Estimated by a model fitted to DFT

Within ML-predicted HSE, the (Li_{i}–Hf_{Ga}) defect complex in beta-gallium oxide (C2/m) is found to have a binding energy of the complex (EF at the CBM, energy released on pairing) of -0.39 eV.
Within estimated HSE, a defect pair of a substitutional vanadium impurity at the carbon site and a substitutional chlorine impurity at the carbon site in 4H-silicon carbide (P6_3mc) is found to have a binding energy of the complex (Cl_{C}^× + vanadium_{C}^× -> (Cl_{C}-vanadium_{C})^×, energy released on pairing) of 1.08 eV.